These calculated values have been blurred a little, so none is exact

- alpha-Al2O3 (space group R-3c), one Si atom in place of a host Al atom adjacent to a single Zn atom replacing Al: approximate HSE06 transition level above valence band (+2/+1) 0.63 eV
- monoclinic HfO2, Y-on-Hf substitution in the first coordination shell of a single W atom replacing Hf: approximate HSE06 energy released by the reaction W_Hf(-1) + Y_Hf(-1) → W_Hf–Y_Hf(-2) 0.12 eV